According to ML-r2SCAN+rVV10, 67.8SnO2·13Al2O3·19.2SiO2 glass (remark: a learned potential made the glass) has a mass per unit volume of 5.23 g cm⁻³. According to ML-r2SCAN+rVV10 with HSE06 band edges, P-3m1 MgCl2(0001)/C2/m ZnV2O6(201) has a valence-band offset (MgCl2 minus ZnV2O6) of 0.09 eV. At the ML-r2SCAN with HSE06 band edges level, V2H/AlN(10-10) (remark: this method failed a lab check) shows an Ec − EF at the interface of 2.43 eV. According to ML-r²SCAN, the (10-1) surface of BaZnSb2O5 (C2/c) has a specific surface energy of 0.33 J m-2. At the ML-GGA-PBEsol level, the Bi2SrSe4 (0001) surface (R-3m) shows a specific surface energy of 0.08 J m-2. At the ML-r2SCAN+rVV10 level, amorphous Si47Ge27Hf13Zr13 oxide (remark: a learned potential made the glass) shows a mass per unit volume of 3.77 g cm⁻³. According to ML-r²SCAN, the Ta2Si4Ni2Rh4O21 (10-1) surface (P-1) has an ionisation energy of 5.72 eV. At the ML-r²SCAN level, the Ir2YSi (10-10) surface (P6_3/mmc) shows an OH adsorption energy (r2SCAN) of -1.79 eV. At the ML-r2SCAN+rVV10 with HSE06 band edges level, P4_2/mnm CO2(101) contacted by Pm-3m LaB6(111) (remark: this method failed a lab check) shows an Ec − EF at the interface of 2.76 eV. According to ML-r2SCANh, CoNiO2 (R-3m) has a ΔEf of -1.25 eV/atom. At the ML-r2SCAN+rVV10 with HSE06 band edges level, Fm-3m MgS(100) on R-3m B6O(10-11), fit 3 shows a valence-band offset (MgS minus B6O) of -1.58 eV. According to ML-r2SCAN+rVV10, a stack of two ZrTiSe4 monolayers (remark: this method failed a lab check) has an interfacial work of separation of 0.310 J m-2. According to ML-r2SCAN with HSE06 band edges, a Bi vacancy in Ti3FeBi5O15 (Cm) (remark: further charges may be stable) has an acceptor ionization energy (0/-1) of 0.81 eV. At the ML-r²SCAN level, a (010)-oriented surface of magnesium metasilicate (MgSiO3) (C2/c) (from the bulk band edges) shows an ionisation energy of 7.52 eV. According to ML-r2SCAN+rVV10, amorphous Hf40La33Al27 oxide (remark: a learned potential made the glass) has a mass per unit volume of 6.88 g cm⁻³. At the ML-r²SCAN level, ordered HfTiCuMo0.5W0.5 (P-6m2) shows an estimated energy gap of 0.00 eV.